These calculated values have been blurred a little, so none is exact

approximate HSE06 hybrid DFT predicts that Ta on Hf's site next to Zr on Hf's site in monoclinic HfO2 (space group P21/c) has a transition level below conduction band (0/-1) of 0.59 eV. approximate HSE06 hybrid DFT gives O on C's site next to a vacancy of C in 4H-SiC (space group P63mc) a transition level below conduction band (+4/+2) of 2.77 eV. approximate HSE06 hybrid DFT gives a nearest-neighbor B_Al–Si_Al pair in aluminum nitride a transition level below conduction band (+2/+1) of 5.66 eV. approximate HSE06 hybrid DFT gives W on Hf's site next to interstitial O in HfZrO4 (space group Pc) (an ordered alloy) a transition level below conduction band (0/-1) of 1.58 eV. approximate HSE06 hybrid DFT predicts that a nearest-neighbor Pt_Si–Se_Si pair in silicon has a transition level below conduction band (+2/+1) of 1.02 eV. approximate HSE06 hybrid DFT predicts that a nearest-neighbor Hf_In–V_O pair in cubic indium oxide has a transition level below conduction band (+3/+2) of 0.42 eV.